Values estimated by a neural network for possibly hypothetical materials (not first-principles results):

(SiO2)0.71(La2O3)0.245(B2O3)0.045 glass; ML-r2SCAN with HSE06's shift (remark: a learned potential made the glass; this method failed a lab check); estimated Tauc gap 6.5 eV
Im-3m Li(111)/I4/mcm Zr2Si(211), coincidence cell 4; ML-r2SCAN+rVV10 (remark: this method failed a lab check); W_sep 1.8 J m-2
TaN(110) contact to single-layer GeS; ML-r2SCAN+rVV10 with HSE06 band edges (remark: this method failed a lab check); Schottky barrier to the conduction band 1.2 eV
interface between a-Ca2B2O5 and 4H-SiC; ML-r2SCAN with hybrid band edges (remark: a learned potential made the glass; this method failed a lab check); conduction band discontinuity (barrier for electrons) 1.0 eV
LiDyV4O12 (P-1); ML-r2SCAN; electronic part of the relative permittivity (ε_el) 4.0
Y2NiRhAl (Imm2); ML-r2SCAN; estimated band gap 0.0 eV
ZrCu5 on a Ga2AsSb(001) substrate; ML-r2SCAN; interface energy 0.5 J m-2
Sn12As42Se46 glass; ML-r2SCAN+rVV10 (remark: a learned potential made the glass); elastic modulus (E) 20 GPa